ML-r2SCAN predicts that NaICl4 (sodium tetrachloroiodate) (space group I4/mcm) has a shear modulus of 7.5 GPa.

ML-r2SCAN predicts that Ba3Mg2Ge2N6 (space group C2/c) has a shear modulus of 41.9 GPa.

ML-r2SCAN gives V2Fe3Sb2 (space group Pma2) a shear modulus of 56 GPa.

ML-PBEsol gives CoHfS3 (space group P4/mmm) a shear modulus of 42.6 GPa.

ML-r2SCAN+rVV10 predicts that Cs2MgF8 (space group Pnma) has a shear modulus of 9.1 GPa.

ML-r2SCAN predicts that Sr4SbAsO (space group I4mm) has a shear modulus of 30.4 GPa.

ML-r2SCAN gives Ba2Ni4Ga3Al (space group P-4m2) a shear modulus of 18.5 GPa.

ML-PBEsol gives KSrPt3SnNi2In2 (space group Pm) a shear modulus of 23.1 GPa.

ML-r2SCAN+rVV10 gives Sn2(VO4)Cl (space group P21) a shear modulus of 23.7 GPa.

ML-r2SCAN predicts that NdLuSbAs (space group P4/mmm) has a shear modulus of 47.3 GPa.

ML-PBEsol gives Hf3Sc2Hg2C2N2 (space group R-3m) a shear modulus of 89 GPa.

ML-r2SCAN+rVV10 gives K3SbSe3 (space group P213) a shear modulus of 9.2 GPa.